These calculated values have been blurred a little, so none is exact

Task: estimate the approximate HSE06 result for Ta in place of one Hf atom beside a C atom occupying an O site in polar orthorhombic HfO2.
Answer: binding energy (attraction positive) for C_O(-2) + Ta_Hf(-1) → C_O–Ta_Hf(-3) 0.08 eV